Calculated results with some random noise added

Formula, Space group, System, Functional, Remark, Result
zinc-blende SiGe, -, "nearest-neighbour pair of a single C atom replacing Si and an empty Si lattice site, an ordered alloy", approximate HSE06, C_Si–v_Si can rearrange into a lower defect; C_Si(0) can rearrange into a lower defect, pair binding energy at total charge +1 0.02 eV
rhombohedral LaAlO3, R-3c, nearest-neighbour pair of the La vacancy and N at a site normally held by O, approximate HSE06, -, complex binding energy for total charge +1 3.98 eV
diamond, -, B_C-O_C pair, approximate HSE06, -, charge-neutral pair binding energy 4.35 eV
wurtzite AlN, -, 1NN complex of the O_N substitutional defect with Ti occupying one Al site, approximate HSE06, -, binding energy for E_F pinned at the valence band's top -0.57 eV
monoclinic Ga2O3, -, sulfur on the oxygen site beside germanium at a gallium site, approximate HSE06, Ge_Ga–S_O(+5) may not be converged; the host may rearrange around Ge_Ga–S_O(+5); S_O(+4) may not be converged; the host may rearrange around S_O(+4), pair binding energy at total charge +5 -1.5 eV
monoclinic ZrO2, -, H interstitial directly beside one Ta atom in place of a host Zr atom, approximate HSE06, -, binding energy (positive if they attract) (between neutral defects) 1.64 eV
zinc-blende GaAs, F-43m, Ga_As-V_As pair, approximate HSE06, Ga_As–v_As can rearrange into a lower defect; v_As can rearrange into a lower defect, binding energy evaluated at mid-gap 0.54 eV
wurtzite ZnO, P63mc, Mg on Zn's site next to Sn on Zn's site, approximate HSE06, -, complex binding energy for total charge +2 0.08 eV
β-Si3N4, -, complex of the O_i defect and the Si_N substitutional defect at nearest-neighbour separation, approximate HSE06, Si_N–O_i can rearrange into a lower defect; the host may rearrange around O_i(-2), energy gain upon Si_N(+1) + O_i(-2) → Si_N–O_i(-1) 3.06 eV
wurtzite GaN, -, B_Ga-Fe_Ga pair, approximate HSE06, -, binding energy with the Fermi level at the valence band's top -0.03 eV
α-BeO, -, H interstitial beside a V_Be vacancy, approximate HSE06, -, energy gain upon v_Be(-2) + H_i(+1) → v_Be–H_i(-1) 3.97 eV
diamond cubic Si, Fd-3m, Ge on Si's site next to P on Si's site, approximate HSE06, -, binding energy (positive if they attract) (between neutral defects) 0.27 eV
MgO, Fm-3m, complex of boron substituting for magnesium and the magnesium vacancy, approximate HSE06, -, charge-conserving binding energy for B_Mg(+1) + v_Mg(-1) → B_Mg–v_Mg(0) 0.87 eV
litharge-type SnO, -, N on the O sublattice and one Na atom in place of a host Sn atom side by side, approximate HSE06, -, binding energy (positive if they attract) (between neutral defects) -0.86 eV
"zircon, ZrSiO4", -, P on Si's site next to a vacancy of Zr, approximate HSE06, P_Si–v_Zr can rearrange into a lower defect; v_Zr(-4) may not be converged, energy released by the reaction P_Si(+1) + v_Zr(-4) → P_Si–v_Zr(-3) 1.69 eV
monoclinic HfO2, P21/c, Ti on Hf's site next to Zr on Hf's site, approximate HSE06, -, fixed-charge binding energy for Ti_Hf(-1) + Zr_Hf(0) → Ti_Hf–Zr_Hf(-1) 0.27 eV
α-quartz SiO2, -, Al_Si-Ga_Si pair, approximate HSE06, -, binding energy for E_F pinned at mid-gap -1.16 eV
2H-WS2, P63/mmc, Mo on W's site next to a vacancy of W, approximate HSE06, -, binding energy (attraction positive) for Mo_W(0) + v_W(-1) → Mo_W–v_W(-1) 0.24 eV
α-Al2O3, -, N on the O site beside C in place of one Al atom, approximate HSE06, -, binding energy of the complex formed via C_Al(+1) + N_O(-1) → C_Al–N_O(0) 3.27 eV
antiferrodistortive SrTiO3, -, Sc_Ti-V_Sr pair, approximate HSE06, "sensitive to the host's soft mode; the perfect host can distort, which the reference lacks; the host may rearrange around Sc_Ti–v_Sr(0); the host may rearrange around v_Sr(0)", binding energy (positive if they attract) (between neutral defects) 0.92 eV
HfZrO4, Pc, "nearest-neighbor pair of W at a Hf site and C at an O site, an ordered alloy", approximate HSE06, -, fixed-charge binding energy for C_O(-2) + W_Hf(+1) → C_O–W_Hf(-1) 2.24 eV
zinc-blende GaSb, -, nearest-neighbour pair of Si at a site normally held by Sb and a single Ga atom replacing Sb, approximate HSE06, -, charge-conserving binding energy for Ga_Sb(-2) + Si_Sb(-1) → Ga_Sb–Si_Sb(-3) -0.28 eV
bixbyite In2O3, Ia-3, single O interstitial paired with the Si-on-In substitution at nearest-neighbour distance, approximate HSE06, -, binding energy evaluated at the host's own trapped hole's level 0.23 eV
"hafnon, HfSiO4", -, substitutional P on the Si sublattice beside N on the O site, approximate HSE06, -, binding energy of the complex formed via N_O(-1) + P_Si(-1) → N_O–P_Si(-2) 0.17 eV
hexagonal La2O3, P-3m1, single F atom replacing O as a nearest neighbour of one Hf atom in place of a host La atom, approximate HSE06, a level of Hf_La(0) may be missing, binding energy associated with F_O(+1) + Hf_La(0) → F_O–Hf_La(+1) 0.4 eV
4H-SiC, P63mc, C on the Si site paired with Si on the C site, approximate HSE06, -, pair binding energy for a Fermi level at the conduction band's bottom 2.3 eV
h-BN, -, N at a site normally held by B directly beside the V_B defect, approximate HSE06, N_B–v_B(+2) may not be converged; N_B(+2) may not be converged; v_B can rearrange into a lower defect, stabilization energy of the pair in N_B(+2) + v_B(0) → N_B–v_B(+2) 3.82 eV
bulk 2H-MoS2, -, 1NN complex of the Mo vacancy with one Se atom in place of a host S atom, approximate HSE06, -, reaction energy gain for Se_S(0) + v_Mo(-2) → Se_S–v_Mo(-2) 0.57 eV
orthorhombic Si2N2O, -, complex of a H atom at an interstitial site and a H interstitial, approximate HSE06, -, defect-pair binding energy for H_i(+1) + H_i(+1) → H_i–H_i(+2) -0.94 eV
fluorite CaF2, -, Y_Ca substitutional defect in the first coordination shell of a single Y atom replacing Ca, approximate HSE06, -, binding energy (positive if they attract) (Y_Ca(+1) + Y_Ca(+1) → Y_Ca–Y_Ca(+2)) -0.27 eV
zinc-blende InP, F-43m, P_In-S_P complex, approximate HSE06, -, equilibrium binding energy at the valence band's top -1.14 eV
rutile TiO2, -, single Nb atom replacing Ti immediately neighbouring Al on the Ti sublattice, approximate HSE06, sensitive to the host's soft mode, binding energy of the pair in charge state +2 0.13 eV